Read every value below as a machine-learned estimate of what the stated method would give, not as a calculation or measurement. Some random noise has been added.

What does surrogate r2SCAN+rVV10 give for the relaxed work of separation (cost per unit area of detaching the film, with the impurity on the more favourable face) of Ir(111) on Pd2Si(11-21) (Fe2P structure) with an amount of C equivalent to 3/4 ML trapped beneath the film (remark: this method has passed no lab check, and failed one on pairs that react)? about 2.3 J/m2.
Applied to the interface between Cu(111) and β-gallia-type Ga2O3(100) containing F at a dose of 3.8e14 cm^-2 (remark: this method failed a lab check: a work of adhesion's change between two substrates), surrogate r2SCAN+rVV10 gives the relaxed work of adhesion as 0.5 J/m2.
The surrogate r2SCAN+rVV10 number for the interfacial work of separation (both surfaces relaxed, impurity retained by the one that binds it more strongly) of a film of Bi(0001) on BiOCl(001) (matlockite structure) with O at 12.4 atoms per nm² at the interface (remark: this method failed a lab check: a work of adhesion's change between two substrates) is 0.4 J/m2.
Modelling Pd at a site normally held by Ge directly beside substitutional H in germanium with surrogate HSE06, one finds that the complex binding energy (sum of the two neutral formation energies minus that of the neutral pair) is 1.48 eV.
The surrogate HSE06 functional places the pair binding energy (energy of the isolated neutral defects minus that of the neutral pair) for Sr occupying one Si site paired with a single B interstitial at nearest-neighbour distance in silicon at about 3.39 eV.
For the first-neighbour pair formed by one Ca atom in place of a host Ge atom and the Hf_Si substitutional defect in SiGe, ordered as zinc blende (the real alloy is random), the pair dissociation energy (energy needed to split the neutral pair into isolated neutral defects) expected from surrogate HSE06 is 1.95 eV.
Turning to P on a host lattice site at the interface between Rh (fcc) and SiGe(001) (remark: an idealized interface), the surrogate r2SCAN energy of segregation (dopant at the optimal interface site minus dopant in the semiconductor) amounts to -1.0 eV.
The value we adopt for the surrogate r2SCAN+rVV10 interfacial work of separation (both surfaces relaxed, impurity retained by the one that binds it more strongly) of the interface between W(110) and MoN(10-11) (δ-MoN structure) containing Ti at an areal density of 3.5 nm^-2 (remark: this method has passed no lab check, and failed one on pairs that react) is 4.7 J/m².
Evaluating the work of separation (relaxed, with the impurity staying on whichever surface gives the lower energy) for an interface holding a sheet density of 9.5e14 N atoms per cm² between Rh(001) and BaWO4(001) (scheelite structure) (remark: this method failed a lab check: a work of adhesion's change between two substrates) with surrogate r2SCAN+rVV10 gives 0.5 J/m2.
At the surrogate r2SCAN+rVV10 level, the separation energy per unit area (after relaxation, impurity kept on the side that minimizes the energy) for Fe(110) on MgSiN2(100) (β-NaFeO2 structure) with 9.4 H atoms per square nanometre trapped beneath the film (remark: this method failed its lab check) is 2.0 J/m2.
When Sc occupying one Sr site next to Sb at a site normally held by Sr in SrTiO3 (I4/mcm) (remark: all defects neutral) is treated with surrogate HSE06, the defect-pair binding energy is 0.27 eV.
System: an interface holding 0.15 ML of O between Cu(111) and Mo2N(001) (anti-anatase structure) (remark: not checked against measurements); functional: surrogate r2SCAN; work of separation after relaxation: 1.61 J/m².
Estimated bulk-to-interface transfer energy (dopant energy at the best interface site minus that in the semiconductor) for the As-on-Ge substitution at the interface between Ir2Si and Ge(111) (remark: an idealized interface) (surrogate r2SCAN): -1.3 eV.
Checked the surrogate HSE06 neutral complex binding energy for HfO2 (P21/c) with the S-on-O substitution sitting right next to interstitial Cu and got 0.5 eV.
The table lists the surrogate r2SCAN interface segregation energy for interstitial Cl located at the Si(110)/Rh2Si boundary (remark: an idealized interface) as about -3.1 eV.
The short answer is that the surrogate r2SCAN bulk-to-interface transfer energy (dopant energy at the best interface site minus that in the semiconductor) for a single Au interstitial at the buried interface of Ga (α-gallium)-covered Si(110) (remark: an idealized interface) is about -3.0 eV.
As for an interstitial Cu atom in the interfacial region of TiSe (relaxed from COD 1538229)/Si(001) (remark: an idealized interface), the minimum segregation energy (interface minus semiconductor interior, at the most favourable site) with surrogate r2SCAN comes out at about -1.0 eV.
What does surrogate r2SCAN give for the bulk-to-interface transfer energy (dopant energy at the best interface site minus that in the semiconductor) of As on the Ge sublattice located at the Ge(110)/Mo3Si boundary (remark: an idealized interface)? about -1.69 eV.
